# Learned estimates of DFT results (not simulated directly)

ML-r²SCAN+rVV10 gives triclinic C$_{18}$H$_{14}$FNO$_{2}$ (P-1, no. 2) a mean electron effective mass of 8 m_e.

ML-DFT-r2SCAN gives monoclinic KHSnO$_{3}$ (C2/c, no. 15) an electronic permittivity of 2.9.

ML-r²SCAN+rVV10 gives trigonal WAuSe$_{3}$ (P-3m1, no. 164) a plasma frequency of 1.8 eV.

ML-DFT-PBEsol gives orthorhombic Tc$_{2}$Sc$_{3}$Zr$_{6}$Ca (Cmc2$_{1}$, no. 36) a shear modulus of 33 GPa.

ML-DFT-r2SCAN gives Ru in Rh at 600 K a free energy of segregation to grain boundaries of -0.1 eV.

ML-r²SCAN+rVV10 with HSE06 band edges predicts that La-terminated La$_{2}$SiO$_{5}$(010) (X1 oxyorthosilicate structure) covered by Pt(001) has an electron barrier of 3.3 eV.

ML-DFT-r2SCAN gives a neutral La-site vacancy in orthorhombic La$_{6}$BTe$_{6}$N$_{3}$ (Cmcm, no. 63) (La-rich) a formation energy of 6.9 eV.

ML-r²SCAN with HSE06 band edges gives Bi replacing Te in rhombohedral GdFrTe$_{2}$ (R-3m, no. 166) (remark: further charges may be stable) a transition level above valence band (0/-1) of 0.7 eV.

ML-r²SCAN+rVV10 gives the rhombohedral CuAlO$_{2}$(01-12)/ZnAl$_{2}$S$_{4}$(110) interface (remark: this method failed a lab check) a work of separation of 0.6 J/m².

ML-r²SCAN+U gives Cs2NpCl4F2 (I4/mmm) a hole mass of 20 m_e.

ML-DFT-r2SCAN gives a neutral Ge vacancy in BaGe2O5 (Cmce) (Ge-rich) a formation energy of 8.2 eV.

ML-DFT-r2SCAN predicts that the (11-20) face of rhombohedral Ta$_{4}$C$_{3}$S$_{2}$ (R3m, no. 160) has a surface energy of 2.1 J/m2.